A fitted model's guesses for materials that may not exist (not simulated directly):

When a sodium antisite on the indium site (Na_In) in Na2InGaO4 (P-3m1) is calculated with ML-r²SCAN with HSE06 band edges (remark: further charges may be stable), the E(+1/0) - E_VBM is 0.75 eV.

We ran ML-r²SCAN+rVV10 with HSE06 band edges on Sn vacancy in SnS2 (R-3m) (remark: further charges may be stable) and found that its E(+1/0) - E_VBM is 0.87 eV.